Approximate values from a learned model for known or invented materials:

Crystal	Space group	System	Method	Remark	Result
Zr3Si on amorphous Al2O3 with 4.5 O/nm² between them	-	-	ML-r²SCAN	a learned potential made the glass	unrelaxed work of adhesion 2.86 J/m^2
Mg (0001) on a BaO (001) (rock salt type) substrate	-	-	ML-r2SCAN+rVV10	this method failed a lab check	interfacial cleavage energy 0.63 J/m^2
bilayer Sb2Ge2S	-	-	ML-r2SCAN+rVV10	this method failed a lab check	reversible work of separation per unit interface area 0.330 J/m^2
Zn(C3H6O)2(SCN)2	P-1	-	ML-HSE	-	predicted Eg 4.28 eV
amorphous 52.7SnO₂·39.8ZnO·3.8Ga₂O₃·3.8In₂O₃	-	-	ML-r2SCAN+rVV10	a learned potential made the glass	ΔEf -1.72 eV per atom
Y7SiBiAs7O23	C2	-	ML-r2SCAN+rVV10	-	predicted Eg 0.45 eV
SrTi(PO₄)₂	P-1, triclinic	-	ML-r2SCAN+rVV10	-	formation enthalpy -2.96 eV per atom
CuNi₅S₈	F-43m, cubic	-	ML-vdW-DF3-opt2	-	predicted Eg 0.00 eV
Ni₃Ge on InGaAs₂ (001)	-	-	ML-r²SCAN	-	interface energy E_int 1.04 J/m^2
Ti₂GeO₆	R3, rhombohedral	-	ML-r²SCAN	-	low-frequency dielectric constant 31.6
GaAlN₂	Pmc2₁, orthorhombic	Ga-site Mg	ML-r2SCAN with HSE06 band edges	further charges may be stable	ε(0/1-) − Ev 0.73 eV
Pb2ZnF6	P42/ncm	-	ML-r²SCAN	-	compression modulus 66 GPa